Neural-network predictions for possibly hypothetical materials:

LaVO4 (space group I41/a), V on La's site / ML-r2SCAN with HSE06 band edges (remark: further charges may be stable) / transition level above valence band (0/-1): 3.33 eV
BaThS3 (space group Cmcm), Va_S (q = 0), S-rich conditions / ML-r2SCAN / defect formation energy: 4.34 eV
ErLaBi2Se6 (space group Pnma) / ML-r2SCAN+rVV10 / hole mass: 0.78 m_e
ScH2 in contact with AlGaN2(10-10) / ML-r2SCAN / interface energy: 0.20 J/m²
LuPdGa (space group Pnma) / ML-r2SCAN / plasma frequency: 4.31 eV
Mn4B2S6O25 (space group P-3), Mn_S–S_Mn double antisite, charge: 0 / ML-r2SCAN / energy to exchange two nearby atoms: 3.32 eV
SiO2(001) [P41212]/Sr2Si(100) [Pnma] / ML-r2SCAN+rVV10 with HSE06 band edges / valence offset (film less substrate): -5.23 eV
W3Mn on top of a-Al2O3 / ML-r2SCAN (remark: a learned potential made the glass) / unrelaxed work of separation: 2.48 J/m²